Surrogate-model predictions

[surrogate r2SCAN+rVV10] KTaO3(100) (Pm-3m)/PbTiO3(100) (P4mm) interface: work of separation (WoS) = 1.2 J/m2